Estimates, from a fitted model

For each compound: ML-estimated fundamental band gap [eV]; ML-estimated thermal conductivity k [W/mK]; ML-estimated heat of formation [eV/at.]; ML-estimated bulk modulus K [gigapascals]
Cs₂HoCl₅, 6.86, 0.71, -2.54, 15.9
SrLa₂NiO₅, 2.48, 2.42, -3.02, 118
triclinic Yb₂Te₄SeO₁₄ [P-1], 3.27, 1.76, -1.82, 51
Al1.2Sb0.8Se0.3, 1.66, 14.9, -0.38, 58
NaCd₂CoSn₂S₆, 1.47, 0.57, -0.68, 45.8
Mn₀.₂₅Cd₀.₇₅I₂, 3.34, 0.69, -0.71, 19.1
NiO₆OsSr₂, 0.62, 2.34, -2.12, 163
Cs3Ta2BO11 [Cc], 3.93, 0.96, -2.19, 44.9
CuAl₀.₉Ga₀.₁Te₂, 1.95, 4.10, -0.45, 53
Rb₃Cu₃Si₂B₉O₂₂, 3.16, 3.07, -2.44, 52
C₀.₉₉B₀.₀₁, 5.06, 1305, -0.02, 425
BaCu₂SnO₄, 1.91, 2.42, -1.69, 80
AlCd₂SbF₄, 2.03, 1.98, -2.26, 51
tetragonal Cd₂GaNbO₆ [I4/m], 3.46, 2.43, -2.13, 170
Sr₂Ga₂Ni₂MoO₁₀, 2.49, 1.89, -2.23, 107
Mn₀.₀₈TePb₀.₉₂, 0.40, 1.53, -0.36, 40.2
HfCdN₂, 2.32, 7.0, -1.01, 181
rhombohedral Bi₀.₃Sb₁.₇S₃ [R-3m], 1.37, 0.84, -0.28, 32.6
Rb2Nd2Ti3O10, 3.39, 1.68, -3.28, 108
orthorhombic Nd₂Cu₆.₈₆Ag₀.₁₄N₄ [Pmn2₁], 1.17, 2.06, -0.36, 122
LiNd₂Os₀.₉₉Ir₀.₀₁O₆, 1.35, 2.34, -2.70, 130
trigonal V₁.₁Se₀.₂₉O₁.₇₁ [P-3m1], 0.38, 2.56, -2.30, 141
Cu₂Zn₀.₇₈Cd₀.₂₂SnS₄, 1.47, 3.29, -0.58, 70
PrBiAs₂O₈, 3.64, 1.92, -2.03, 112